Machine-learning estimates for materials that may not exist (not calculations)

Formula  Symmetry  Theory  Lowest plasmon [eV]
Ni2In3Cr6N4  P63/mmc, No. 194  ML-r2SCAN  12.9
K3ScGa3  P63/mmc  ML-r2SCAN  9.5